Rough figures, taken from calculations and perturbed at random.

Approximate r2SCAN puts the free energy of segregation to grain boundaries for W alloyed with Ag (T = 800 K) at -1.39 eV.
When the tin–vacancy pair moving on the molybdenum sublattice in bcc molybdenum (Im-3m) is treated with approximate r2SCAN, the activation energy of diffusion is 4.3 eV.
The short answer is that the approximate dielectric-dependent hybrid with spin–orbit coupling hole barrier from the first layer into the second for the Na₀.₅K₀.₅TaO₃/BiSc₀.₅Ga₀.₅O₃ interface, pseudomorphic on SrTiO₃(001) is about -0.93 eV.
The short answer is that the approximate r2SCAN free energy of segregation to grain boundaries for Mo alloyed with Zn (T = 500 K) is -0.62 eV.
The approximate r2SCAN data give the unrelaxed work of separation for a crystalline Ag gate electrode on a-Al₂O₃, with 4.5 interfacial O atoms per nm² (remark: a learned potential made the glass) as about 1.67 J/m².
The approximate r²SCAN+rVV10 with HSE06 band edges result for the conduction offset (film less substrate) of an orthorhombic Rh₂S₃(001)/rhombohedral B₆P(10-11) junction is -1.2 eV.
